| crystal | symmetry | method | result |
|---|---|---|---|
| Ir6HfGe3P | P-6m2 | ML-DFT (r2SCAN) | reflectance (450 nm) 48.5 % |
| chalcopyrite AgAlTe2(110) with a cubic K2Se(110) overlayer | - | ML-r2SCAN+rVV10 with HSE06 band edges | conduction offset (film less substrate) -0.09 eV |
| Au8Cd | I4/mmm | ML-DFT (r2SCAN) | cohesive energy with spin-orbit coupling 3.36 eV/atom |
| CoV3B3 | Cmcm | ML-DFT (r2SCAN) | Debye temperature 900 K |
| Rb3Mg3Ga3TeO11 | P213 | ML-DFT (r2SCAN) | strongest infrared line's intensity 2524 km/mol |
| Co7AlHf64 | R-3m | ML-DFT (r2SCAN) | interband ε2 (1.5 eV) 30.3 |
| TaHoMg2S6 | P2_1/c | ML-DFT (r2SCAN) | reflectance below the gap 0.228 |
| CoMnSe2O8 | P2_1/c | ML-r2SCAN+U | magnon bandwidth 6.3 meV |